Compound & Symmetry & System & Theory & Remark & Result \\
\hline
Fm-3m ZrN(100) on Immm LiC(101) & - & - & ML-r2SCAN+rVV10 with HSE06 band edges & this method failed a lab check & electron barrier 0.37 eV \\
Sn₄Cu₂O & #227 & - & ML-DFT (r2SCAN) & - & bulk modulus 74 GPa \\
K2In5Si2BiS14 & I4/m & - & ML-DFT (r2SCAN) & - & electronic permittivity by r2SCAN 5.49 \\
rhombohedral ZnCO₃ (101̄4)/K₂SnCl₄ (001) (P4/mmm) heterointerface & - & - & ML-r2SCAN+rVV10 with HSE06 band edges & - & valence offset (film less substrate) -2.95 eV \\
KLuF₄ (potassium lutetium tetrafluoride) & #63 & - & ML-DFT (r2SCAN) & - & electronic permittivity 2.00 \\
Rb₃BAs₂ & #15 & - & ML-hybrid DFT (HSE06) & - & electronic permittivity 4.26 \\
Cd₄Hg₂As₄P₃I₃N₂ & #14 & - & ML-DFT (r2SCAN) & - & electronic permittivity by r2SCAN 7.76 \\
BaAg₆Ga₂ & #157 & - & ML-DFT (r2SCAN) & - & bulk modulus 64 GPa \\
amorphous phosphorus aluminum oxynitride (Al/(P+Al) = 0.09, N/(N+O) = 0.09) & - & - & ML-r2SCAN+rVV10 & a learned potential made the glass & formation energy -2.26 eV/atom \\
LaNiRhSn₂ & #129 & - & ML-DFT (r2SCAN) & - & plasma frequency 3.78 eV \\
Sr₃As₂O & #55 & (120) slab & ML-r2SCAN+rVV10 & - & ionization energy 2.86 eV \\
amorphous aluminum silicon oxynitride (Si/(Al+Si) = 0.44, N/(N+O) = 0.37) & - & - & an ML model of a learned potential & - & density 2.84 g/cm³ \\
MgZnHgO₃ & #143 & - & ML-DFT (r2SCAN) & without LO-TO splitting & highest zone-center phonon frequency 619 cm-1 \\
amorphous Si₀.₄₉Al₀.₃₉Nb₀.₁₂O₁.₈₆ & - & - & ML-r2SCAN with HSE06's shift & a learned potential made the glass; this method failed a lab check & estimated Tauc gap 4.68 eV \\
β-(AlₓIn₁₋ₓ)₂O₃ (x = 0.75)/β-Ga₂O₃ heterojunction grown on β-AlGaO₃(001) & - & - & an ML model of a dielectric-dependent hybrid + spin-orbit coupling & this method failed a lab check & electron barrier from the first layer into the second -0.75 eV \\
amorphous Si₀.₄₅Mg₀.₂₂Al₀.₁₈Sr₀.₁₅O₁.₅₄ & - & - & ML-r2SCAN+rVV10 & a learned potential made the glass & Young's modulus 83 GPa \\